Predictions of a model fitted to DFT for real and hypothetical materials (not calculations):

At the ML-r2SCAN meta-GGA level, a (021)-oriented surface of KNi2CoO6 in Cmcm, No. 63 shows a valence band maximum below the vacuum level of 4.53 eV.
According to ML-r2SCAN, quasi-harmonic to first order, YGeO3 in R3, No. 146 has a r²SCAN orientation-averaged coefficient of linear thermal expansion at 300 K of 3.4 10⁻⁶/K.
According to ML-r2SCAN+rVV10 with HSE06 band edges, chromium tetraboride (001) (Pnnm) on indium nitride (10-10) (P6_3mc) (remark: this method failed a lab check) has an n-type Schottky barrier of -0.79 eV.
At the ML model of a learned potential level, silicon aluminum yttrium oxynitride glass (Al/(Si+Al+Y) = 0.23, Y/(Si+Al+Y) = 0.04, N/(N+O) = 0.2) shows a ρ_mass of 2.64 g/cc.
At the ML-r2SCAN meta-GGA level, a-Al2O3 covered by HfPt (remark: a learned potential made the glass; this method failed a lab check) shows an effective metal work function of 3.93 eV.
According to ML-r2SCAN+rVV10 with HSE06 band edges, Ga on Sn's site in Ag2CdSnSeS3 in Cm (remark: further charges may be stable) has a (0/1−) charge transition level above the VBM of 0.06 eV.
At the ML-r2SCAN meta-GGA level, Sm12Mg21Ti3Ni18Ge in R3m, No. 160 shows a shear elastic modulus of 30.9 GPa.
At the ML-r2SCAN meta-GGA level, Cs3RbHf2Si2 in P-42c, No. 112 shows an average lattice thermal conductivity κL at 300 K without isotope scattering (Boltzmann transport equation, r2SCAN) of 0.52 W/(m K).
At the ML-r2SCAN+rVV10 with HSE06 band edges level, monolayer hafnium disulfide/copper(111) (remark: this method failed a lab check) shows an n-type Schottky barrier of 0.25 eV.
At the ML-r2SCAN+rVV10 level, Cmcm ZrGe2(010) on Cmcm YGe(010) (remark: this method failed a lab check) shows a work of separation per unit area of 2.58 J/m2.
At the ML-DD-r2SCANH with spin-orbit coupling level, Mg2MnNbO6 in Pmma, No. 51 shows a predicted Eg of 3.34 eV.
According to ML-r2SCAN meta-GGA, amorphous Si61Ta32Al7 oxynitride with 21% N (remark: a learned potential made the glass) has a ΔEf of -2.45 eV per atom.
According to ML-r2SCAN+rVV10 with HSE06 band edges, monolayer phosphorene on VS2 (remark: this method failed a lab check) has an n-type Schottky barrier of 1.28 eV.
According to ML-r2SCAN meta-GGA, MgAl2SiN4 in Pc, No. 7 has a hole effective mass mp* of 1.99 mₑ.
At the ML-r2SCAN+rVV10 level, P41212 Ti5Si4(101) on I4/mcm Zr2Ni(110), fit 4 (remark: this method failed a lab check) shows a work of separation per unit area of 3.98 J/m2.
At the ML-r2SCAN meta-GGA level, Nb0.69Te0.31O2.34 glass (remark: a learned potential made the glass) shows a dielectric constant κ (static) of 25.6.
According to ML-DFT (PBEsol), Mn4Tl3ZnPd18Rh6 in R3m has a shear elastic modulus of 62 GPa.
According to ML-r2SCAN meta-GGA, V2MnRu5 in I4/mmm, No. 139 has an ωp of 4.57 eV.
At the ML-r2SCAN+U level, MnMo4Pt3Se4O24 in P-4m2, No. 115 (remark: without LO-TO splitting) shows an ω_max(Γ) of 955 cm^-1.
At the ML-r2SCAN+rVV10 level, SrAs2NbTe4 in Cc, No. 9 (temperature: 300) shows an average lattice thermal conductivity κL at 300 K without isotope scattering (Boltzmann transport equation, r2SCAN) of 0.76 W/(m K).
According to ML-r2SCAN meta-GGA, Mn2Cr4Ga3Fe4Pt3 in Imma has an ωp of 2.51 eV.
According to ML-r2SCAN+D3, Se0.71Si0.2As0.09 glass (remark: a learned potential made the glass) has a ΔEf of -0.24 eV per atom.
At the ML-r2SCAN+rVV10 with HSE06 band edges level, Rh(111) on YVO4(100) (zircon structure) shows an n-type Schottky barrier of 0.66 eV.
According to ML-r2SCAN+rVV10, Rb3LiBr4 in R-3c, No. 167 has a hole effective mass mp* of 5.5 mₑ.
According to ML-r2SCAN+rVV10, amorphous Si69Al31 oxynitride with 8% N (remark: a learned potential made the glass) has a mass density ρm of 2.48 g/cc.
According to ML-r2SCAN with HSE06 band edges, a PdPb2 contact on germanium(001) (remark: this method failed a lab check) has an n-type Schottky barrier of 0.65 eV.
According to ML-HSE06 hybrid DFT, Cd12Sb4I3F9 in I4_132, No. 214 has a predicted Eg of 1.62 eV.
At the ML-HSE06 hybrid DFT level, a (01-1)-oriented surface of Fe2C2O5 in P-1, No. 2 (from the bulk band edges) shows a valence band maximum below the vacuum level of 5.60 eV.
According to ML-r2SCAN with HSE06 band edges, a Ba-for-Cs substitution in CsKPbTiO4 in R3, No. 146 (remark: further charges may be stable) has a (1+/0) charge transition level above the VBM of 3.76 eV.
According to ML-r2SCAN meta-GGA, a (103)-oriented surface of Zr4PtGa in I422, No. 97 has a surface formation energy of 1.85 J/m2.
At the ML-r2SCAN meta-GGA level, crystalline AlTc on amorphous HfO2 with 2 O/nm² between them (remark: a learned potential made the glass) shows an ideal work of separation with unrelaxed surfaces of 2.74 J/m2.
At the ML-r2SCAN meta-GGA level, a (001)-oriented surface of Cs3Na3Ba2Sr4Rh18Ge18 in Cmm2, No. 35 shows a surface formation energy of 0.12 J/m2.